Surrogate-model predictions

hexagonal Hf5Ge3(10-10) covered by cubic TaIr3(100) by ML-predicted r²SCAN+rVV10 → interface separation energy 5.7 J m⁻²
hexagonal SrCuAs(0001) covered by cubic PbSe(111) by ML-predicted r²SCAN+rVV10 → interface separation energy 1.9 J m⁻²
cubic Ir3Ge7(110) covered by rhombohedral Bi(01-12) by ML-predicted r²SCAN+rVV10 → interface separation energy 1.2 J m⁻²
R-3m KLaO2(10-14) on P63mc CdSe(11-20) by ML-predicted r²SCAN+rVV10 → interface separation energy 0.6 J m⁻²
tetragonal ThOSe(001) covered by tetragonal ZrH2(101) by ML-predicted r²SCAN+rVV10 (remark: this method failed a lab check: work of separation) → interface separation energy 0.8 J m⁻²
Fm-3m VH2(110) on P63/mmc BaAgSb(10-10) by ML-predicted r²SCAN+rVV10 (remark: this method failed a lab check: work of separation) → interface separation energy 0.9 J m⁻²
hexagonal Pm(0001) covered by face-centered cubic Au(110) by ML-predicted r²SCAN+rVV10 → interface separation energy 3.3 J m⁻²
Fd-3m YRh2(100) on Pm-3m Ba3SnO(100) by ML-predicted r²SCAN+rVV10 → interface separation energy 2.5 J m⁻²
Ba(110)/InTaO4(010) interface by ML-predicted r²SCAN+rVV10 (remark: this method failed a lab check: a work of adhesion's change between two substrates) → work of interfacial separation per unit area 2.3 J m⁻²
orthorhombic CoGe2(111) covered by rhombohedral Y2C(10-14) by ML-predicted r²SCAN+rVV10 → interface separation energy 2.6 J m⁻²
Cmcm ZrGe2(001) on Pnnm OsAs2(010) by ML-predicted r²SCAN+rVV10 (remark: this method failed a lab check: work of separation) → interface separation energy 1.9 J m⁻²
TiSi2(010) [Cmcm] covered by tetragonal Sr2Nb5O9(001) by ML-predicted r²SCAN+rVV10 → interface separation energy 1.9 J m⁻²
cubic ZnSe(110) covered by hexagonal ZnO(11-20) by ML-predicted r²SCAN+rVV10 → interface separation energy 0.8 J m⁻²
orthorhombic AgCuS(110) covered by orthorhombic ScGe2(021) by ML-predicted r²SCAN+rVV10 (remark: this method failed a lab check: work of separation) → interface separation energy 1.4 J m⁻²
rhombohedral MgTiO3(0001) covered by antifluorite K2S(111) by ML-predicted r²SCAN+rVV10 → interface separation energy 1.4 J m⁻²
body-centered cubic Ta(110) covered by cubic FeCo(110) by ML-predicted r²SCAN+rVV10 → interface separation energy 5.2 J m⁻²